Machine-learning estimates, not calculations

With ML-r2SCAN+rVV10, we obtain for Pnma Ni2Ge(001) on P6/mmm ZrB2(10-11) a work of separation of 4.09 J m-2. Calculations on aluminum(111) on a Hf<sub>3</sub>AlN(001) substrate with ML-r2SCAN+rVV10 yield a work of separation of 2.59 J m-2. With ML-r2SCAN+rVV10, we obtain for NbAu<sub>2</sub>(10-10) on a SrPd<sub>2</sub>(100) substrate a work of separation of 3.36 J m-2. Calculations on ScPt(110) on a PtSn<sub>2</sub>(111) substrate with ML-r2SCAN+rVV10 yield a work of separation of 1.73 J m-2. Calculations on P63/mmc NiAs(10-10) on P2/c MgWO4(010) with ML-r2SCAN+rVV10 (remark: this method failed a lab check: work of separation) yield a work of separation of 0.28 J m-2. With ML-r2SCAN+rVV10, we obtain for holmium monosulfide (100) on a Ti<sub>2</sub>AlC(0001) substrate a work of separation of 2.31 J m-2. Calculations on P6/mmm YSi2(10-11) on P21/m ZrSe3(001) with ML-r2SCAN+rVV10 (remark: this method failed a lab check: work of separation) yield a work of separation of 0.66 J m-2. With ML-r2SCAN+rVV10, we obtain for VIr<sub>3</sub>(110) on an antimony(0001) substrate a work of separation of 2.65 J m-2. With ML-r2SCAN+rVV10, we obtain for zirconium(10-11) on a tungsten carbide (11-20) substrate a work of separation of 4.79 J m-2. With ML-r2SCAN+rVV10, we obtain for TaNi<sub>2</sub>(112) on a Mo<sub>3</sub>Ge(100) substrate a work of separation of 4.82 J m-2. Calculations on P-3m1 PtSe2(0001) on Pm-3m TaIr3(111) with ML-r2SCAN+rVV10 yield a work of separation of 1.87 J m-2. Calculations on thorium(100) on a potassium niobate (100) substrate with ML-r2SCAN+rVV10 (remark: this method failed a lab check: work of separation) yield a work of separation of 0.66 J m-2. Calculations on CaTi<sub>2</sub>O<sub>4</sub>(001) on a lithium antimonide (100) substrate with ML-r2SCAN+rVV10 (remark: this method failed a lab check: work of separation) yield a work of separation of 1.77 J m-2. With ML-r2SCAN+rVV10, we obtain for YCu<sub>5</sub>(0001) on an aluminum phosphate (0001) substrate (remark: this method failed a lab check: work of separation) a work of separation of 1.99 J m-2. Calculations on tungsten mononitride (10-10) on a V<sub>3</sub>Sn(111) substrate with ML-r2SCAN+rVV10 yield a work of separation of 3.35 J m-2. Calculations on Zr<sub>5</sub>Al<sub>3</sub>C(10-10) on a HfIr<sub>3</sub>(100) substrate with ML-r2SCAN+rVV10 yield a work of separation of 5.89 J m-2. Calculations on manganese arsenide (10-10) on a tetragonal lead titanate (210) substrate with ML-r2SCAN+rVV10 (remark: this method failed a lab check: work of separation) yield a work of separation of 0.97 J m-2. Calculations on dicobalt silicide (001) on a dysprosium dihydride (111) substrate with ML-r2SCAN+rVV10 yield a work of separation of 2.46 J m-2. With ML-r2SCAN+rVV10, we obtain for chromium(100) on a barium hydride chloride (001) substrate (remark: this method failed a lab check: work of separation) a work of separation of 0.29 J m-2. Calculations on trinickel phosphide (110) on a ruthenium(10-11) substrate with ML-r2SCAN+rVV10 yield a work of separation of 3.81 J m-2. With ML-r2SCAN+rVV10, we obtain for titanium digermanide (010) on a SrMg<sub>2</sub>As<sub>2</sub>(10-11) substrate (remark: this method failed a lab check: work of separation) a work of separation of 0.84 J m-2. With ML-r2SCAN+rVV10, we obtain for FeNi<sub>3</sub>(100) on a Cr<sub>5</sub>B<sub>3</sub>(001) substrate a work of separation of 6.47 J m-2. With ML-r2SCAN+rVV10, we obtain for Ni<sub>3</sub>Sn<sub>4</sub>(100) on a 1T'-MoTe<sub>2</sub>(001) substrate a work of separation of 1.04 J m-2. Calculations on YGa<sub>2</sub>(0001) on a V<sub>2</sub>B<sub>3</sub>(010) substrate with ML-r2SCAN+rVV10 yield a work of separation of 3.28 J m-2.